A fitted model's guesses for materials that may not exist (not calculations):

crystal	space group	method	589 nm absorption coefficient due to k-conserving transitions [per μm]
Tl2PdCoF6	R-3m	ML-r2SCAN+U shifted to the HSE06 gap	0.0
Ba2Cr3Bi2TeO14	C2/c	ML-r2SCAN+U shifted to the HSE06 gap	0.0
Rb2AtClF8	Immm	ML-r2SCAN shifted to the HSE06 gap	0.0
HfZr3Ti3O14	Pban	ML-r2SCAN shifted to the HSE06 gap	0.0